Machine-learning estimates, not calculations

Q: What does ML-estimated r2SCAN give for migration of interstitial As in InGaZnO4 [P2/m] (ordered crystalline, charge +1)?
A: The diffusion barrier is 0.97 eV.